Task: estimate the ML-r2SCAN meta-GGA result for a single Zr ↔ B site swap in ZrOsB (I4_1/amd) (charge: 0).
Answer: energy cost of swapping two nearby atoms 5.8 eV

Task: estimate the ML-r²SCAN+U result for a single Mn ↔ Si site swap in MnSiO3 (P2_1/c) (charge: 0).
Answer: energy cost of swapping two nearby atoms 2.3 eV

Task: estimate the ML-r2SCAN meta-GGA result for In and Mg on each other's sites in BaMgTaIn3 (Pmma) (charge: 0).
Answer: energy cost of swapping two nearby atoms 0.4 eV

Q: What does ML-r²SCAN+rVV10 give for a single Co ↔ In site swap in InCoSb2 (R3m) (charge: 0)?
A: The energy cost of swapping two nearby atoms is 1.6 eV.

Q: What does ML-r2SCAN meta-GGA give for a single La ↔ Ca site swap in Ca18La3Ga4Ir8 (P1) (charge: 0)?
A: The energy cost of swapping two nearby atoms is -0.1 eV.

Q: What does ML-r2SCAN meta-GGA give for a single Ga ↔ Au site swap in CaAu2Ga2 (I4/mmm) (charge: 0)?
A: The energy cost of swapping two nearby atoms is 0.3 eV.

Task: estimate the ML-r2SCAN meta-GGA result for a single Zn ↔ Ca site swap in Zn3CaSn2 (Ibam) (charge: 0).
Answer: energy cost of swapping two nearby atoms 1.4 eV

Task: estimate the ML-r2SCAN meta-GGA result for a single Ca ↔ Rb site swap in RbCaH3 (Pnma) (charge: 0).
Answer: energy cost of swapping two nearby atoms 1.2 eV

Q: What does ML-r2SCAN meta-GGA give for a single Ba ↔ Hf site swap in Ba5Hf2N6 (P-1) (charge: 0)?
A: The energy cost of swapping two nearby atoms is 2.5 eV.

Q: What does ML-r2SCAN meta-GGA give for a single Zn ↔ Sn site swap in ZnSn2O5 (Fm-3m) (charge: 0)?
A: The energy cost of swapping two nearby atoms is 0.8 eV.

Task: estimate the ML-r2SCAN meta-GGA result for a single Cs ↔ Zn site swap in CsZn2AlSe4 (I-42m) (charge: 0).
Answer: energy cost of swapping two nearby atoms 3.1 eV

Task: estimate the ML-r2SCAN meta-GGA result for a single Ni ↔ Tc site swap in Tc2Ni3 (I4/mmm) (charge: 0).
Answer: energy cost of swapping two nearby atoms 0.3 eV

Task: estimate the ML-r2SCAN meta-GGA result for a single Sr ↔ La site swap in SrLaON (Pbcm) (charge: 0).
Answer: energy cost of swapping two nearby atoms 0.5 eV

Task: estimate the ML-r2SCAN meta-GGA result for Ba and Au on each other's sites in BaAu2P4 (Fddd) (charge: 0).
Answer: energy cost of swapping two nearby atoms 3.2 eV

Q: What does ML-r2SCAN meta-GGA give for a single Sr ↔ Cu site swap in Sr7CuHf2O12 (C2) (charge: 0)?
A: The energy cost of swapping two nearby atoms is 1.2 eV.

Q: What does ML-r2SCAN meta-GGA give for Ir and Nb on each other's sites in TaNbIr3 (P-3) (charge: 0)?
A: The energy cost of swapping two nearby atoms is 1.4 eV.

Q: What does ML-r2SCAN meta-GGA give for a single Cr ↔ S site swap in Cr4SiS8 (F-43m) (charge: 0)?
A: The energy cost of swapping two nearby atoms is 6.2 eV.

Q: What does ML-r2SCAN meta-GGA give for a single Ba ↔ Hf site swap in BaHf(AsO4)2 (C2/m) (charge: 0)?
A: The energy cost of swapping two nearby atoms is 4.7 eV.

Task: estimate the ML-r²SCAN+U result for a single Fe ↔ Hf site swap in BaFe3Hf4O12 (Im-3) (charge: 0).
Answer: energy cost of swapping two nearby atoms 1.6 eV

Q: What does ML-r2SCAN meta-GGA give for Cu and Mg on each other's sites in MgNi4Cu (F-43m) (charge: 0)?
A: The energy cost of swapping two nearby atoms is 0.1 eV.

Q: What does ML-r2SCAN meta-GGA give for Pd and As on each other's sites in In2As9Pd11 (Imm2) (charge: 0)?
A: The energy cost of swapping two nearby atoms is 1.4 eV.

Task: estimate the ML-r2SCAN meta-GGA result for a single Ge ↔ Sr site swap in SrGaGe (P6_3/mmc) (charge: 0).
Answer: energy cost of swapping two nearby atoms 4.0 eV

Q: What does ML-r2SCAN meta-GGA give for a single Ga ↔ Bi site swap in GaBi2 (I4/mcm) (charge: 0)?
A: The energy cost of swapping two nearby atoms is 0.7 eV.

Task: estimate the ML-r²SCAN+U result for Nb and V on each other's sites in Nb2VO6 (P42/mnm) (charge: 0).
Answer: energy cost of swapping two nearby atoms 0.8 eV